Properties predicted by machine learning for real and hypothetical materials (not simulated directly):

When Ga₂MoFe₃ [Cmmm] is calculated with ML-r2SCAN, the formation energy per atom is 0.00 eV atom⁻¹.

When crystalline TaWN₂/a-ZrO₂ is calculated with ML-r2SCAN (remark: a learned potential made the glass), the unrelaxed work of adhesion is 1.37 J/m².

When a neutral missing Ti atom (v_Ti) in TiPb₃O₅ [Pmmn] (titanium-rich environment) is calculated with ML-r2SCAN, the defect formation enthalpy ΔHf is 12.03 eV.

When a body-centered cubic sodium(110)/tetragonal K₂HgO₂(001) stack is calculated with ML-r2SCAN+rVV10 (remark: this method failed a lab check), the work of separation per unit area is 0.32 J/m².